LaNb2O4 (I41/a)
functional: ML-r2SCAN
maximum polar LO phonon wavenumber: 640 1/cm

As4Cr3O14 (#2)
functional: ML-r²SCAN+U and HSE06
maximum polar LO phonon wavenumber: 993 1/cm

alpha-dicalcium pyrophosphate
functional: ML-r2SCAN
maximum polar LO phonon wavenumber: 1235 1/cm

Ba2MnO7Sn2 (#197)
functional: ML-r²SCAN+U and HSE06
maximum polar LO phonon wavenumber: 696 1/cm